Rough figures, taken from calculations and perturbed at random

Within approximate HSE06, aluminum at a silicon site paired with carbon on the nitrogen site in β-Si3N4 (P63/m) is found to have a -1/-2 charge-state transition energy above the VBM of 2.94 eV.
A complex of tungsten in place of one hafnium atom and an yttrium atom occupying a zirconium site in HfZrO4 (Pc) (an ordered alloy) was studied in approximate HSE06 (remark: some electrons of W_Hf–Y_Zr(-4) may be the host's own), where its -3/-4 level relative to the VBM equals 5.57 eV.